Q: What does ML-r2SCAN give for ZrB12 on Ga2AsSb(110)?
A: The interfacial energy is 1.45 J/m^2.

Q: What does ML-r2SCAN give for TiFe on GaN(000-1)?
A: The interfacial energy is 1.19 J/m^2.

Q: What does ML-r2SCAN give for VH2 on Cd2SeTe(001)?
A: The interfacial energy is 1.00 J/m^2.

Task: estimate the ML-r2SCAN result for Ge(110) contacted by MoNi4.
Answer: interfacial energy 0.39 J/m^2